Machine-learning estimates, not calculations

{"compound": "4H-SiC", "space_group": "P63mc", "system": "Se on C's site next to vanadium (V, which isn't a vacancy) on Si's site", "method": "estimated DFT-HSE06", "binding energy (positive if they attract) (Se_C(+2) + vanadium_Si(-1) → Se_C–vanadium_Si(+1)) [eV]": 1.93}
{"compound": "monoclinic HfO2", "system": "interstitial Mn next to Si on the Hf sublattice", "method": "ML-predicted HSE06", "remark": "shallow levels aren't counted", "transition level above valence band (0/-1) [eV]": 4.24}